Rough figures, taken from calculations and perturbed at random

When N hopping via vacancies in SiC in P63mc (4H, on Si's site, paired with a vacancy of Si, charge -2, unpaired electrons: 1) is calculated with approximate HSE06, the migration energy (within the (0 0 1) plane) is 5.98 eV.
When a complex of N on the O site and Si at a Hf site in HfO2 in Pca21 is calculated with approximate HSE06, the defect-pair binding energy for N_O(+1) + Si_Hf(0) → N_O–Si_Hf(+1) is 1.21 eV.
When a complex of a Mg atom occupying a Ga site and a Sc atom occupying a Ga site in wurtzite GaN is calculated with approximate HSE06, the Fermi-level-dependent binding energy at the valence band's top is -0.32 eV.